1. amorphous Al58As36Si6 oxide: ML-r2SCAN (remark: a learned potential made the glass) total dielectric constant (electronic + ionic) 8.1
2. Sr-Ca-Zn compound Sr$_4$Ca$_3$Zn [P4/mmm, #123]: ML-r2SCAN G 9.3 GPa
3. Y5W2O12 [Immm]: ML-r²SCAN, quasi-harmonic to first order r²SCAN orientation-averaged coefficient of linear thermal expansion at 300 K 6.8 10⁻⁶/K
4. β-In0.25Ga1.75O3/β-Al0.75In0.5Ga0.75O3 on β-Al1.5In0.25Ga0.25O3(−201): an ML model of a dielectric-dependent hybrid+SOC (remark: this method failed a lab check) conduction-band offset (β-Al$_{0.75}$In$_{0.5}$Ga$_{0.75}$O$_3$ minus β-In$_{0.25}$Ga$_{1.75}$O$_3$) 0.23 eV
5. calcium yttrium titanium nitride CaY$_2$TiN$_4$ [Cmcm, #63]: ML-HSE06 predicted band gap 2.08 eV
6. La-Cu-Al compound La$_2$Cu$_5$Al$_{12}$ [R$\bar{3}$m, #166]: ML-r2SCAN free-carrier plasma frequency 3.85 eV
7. Ba$_{0.5}$Pb$_{0.5}$Ti$_{0.75}$Ge$_{0.25}$O$_3$/BaTi$_{0.25}$Zr$_{0.75}$O$_3$ heterostructure on LSAT(001): an ML model of a dielectric-dependent hybrid+SOC (remark: this method failed a lab check) valence-band offset (Ba$_{0.5}$Pb$_{0.5}$Ti$_{0.75}$Ge$_{0.25}$O$_3$ minus BaZr$_{0.75}$Ti$_{0.25}$O$_3$) 1.15 eV
8. Cu$_2$PbSe$_2$Te [Cmc2$_1$, #36]: ML-r²SCAN+rVV10 G 11.8 GPa